Properties predicted by machine learning:

At the ML model of the study of adsorption in HSE06+D4 (starting from r²SCAN's structures) level, tetragonal Y2Ge (211) (I4/mcm, #140) shows an adsorption energy of OH by HSE06+D4 of -2.93 eV.
According to ML-r²SCAN+D3, GeSe glass (atomic ratio Ge:Se = 45:55) (remark: a learned potential made the glass) has an estimated gap without tail states of 1.60 eV.
At the ML-r²SCAN+rVV10 with HSE06 band edges level, the cubic YNiBi(100)/CsCl-type TlCl(100) heterointerface shows a valence offset (film less substrate) of 2.62 eV.
According to ML-r²SCAN, tetragonal ZnSiBi2 (110) (I-42d, #122) has a surface energy of 0.46 J/m2.